ML estimates (not first-principles results).

| Crystal | Symmetry | Method | Resistivity scaling figure of merit ρλ for the best axis [×10⁻¹⁶ Ω m²] |
|---|---|---|---|
| PbAg₂K₃Br₉ | P3̄m1 | ML-r²SCAN+rVV10 | 48.1 |
| Ni5Sn2 | C2/m | ML-r²SCAN | 8.7 |
| Ti₇ScMg₂N₈ | P4mm | ML-r²SCAN | 11.5 |
| Ga₂Pd₂Ba₃ | Immm | ML-r²SCAN | 18.6 |
| Pd₂Zn₇ZrYLa₂ | R3m | ML-r²SCAN | 16.9 |
| Y11Lu3Ga4Ge12Rh6 | P-3m1 | ML-r²SCAN | 21.9 |
| Ba3Pt4Ge4 | Immm | ML-r²SCAN | 14.5 |
| LaNiGaZn | R3m | ML-r²SCAN | 11.7 |
| Zr2Sc6Nb6Rh9 | R-3m | ML-r²SCAN | 16.6 |
| RuGaTi₂ | R3m | ML-r²SCAN | 18.9 |
| Pd₃Nb₂Mg | P4/mmm | ML-r²SCAN | 9.3 |
| HfPd4As2 | P42/mnm | ML-r²SCAN | 12.7 |
| Pt₃NiNb₄MnZr₂ | P4/mmm | ML-r²SCAN | 11.1 |
| Zn₅CoSr₆ | Cmmm | ML-r²SCAN | 19.8 |
| Cu₂PtAu₂Mn₂ | C2/m | ML-r²SCAN | 13.2 |
| Al₂BaMgC | P4/mmm | ML-r²SCAN | 30.0 |
| ordered La₁₂AlSn₃Se₄.₅S₁.₅N₂ | Amm2 | ML-r²SCAN | 32.9 |
| MgSi4Al | P6/mmm | ML-r²SCAN | 12.0 |
| Au₂AgPd₆ | C2/m | ML-r²SCAN | 10.0 |
| AgRh₁₄Mn | Amm2 | ML-r²SCAN | 7.3 |
| Ag4Mg3Fe | P4/mmm | ML-r²SCAN | 10.6 |
| Ru₆WV | P4/mmm | ML-r²SCAN | 5.79 |
| Ta₄RhNi₂ | I4/mmm | ML-r²SCAN | 9.2 |
| Ru2Be2Al | I4/mmm | ML-r²SCAN | 6.60 |
| Sc6TcPd5 | Cmmm | ML-r²SCAN | 10.6 |
| PdRuNb₂ | Cmcm | ML-r²SCAN | 10.1 |
| PdFeTa₂ | P4/mmm | ML-r²SCAN | 8.6 |
| YOs2C2 | Fddd | ML-r²SCAN | 12.7 |
| Bi₃Ca₅ | P6₃/mcm | ML-r²SCAN+rVV10 | 221 |
| Pd₂ZrMoSb₂ | P3̄m1 | ML-r²SCAN | 19.5 |
| CuZn2Ge | Cmcm | ML-r²SCAN | 9.8 |
| Ga₂Cu₄Ca₃ | C2/m | ML-r²SCAN | 12.1 |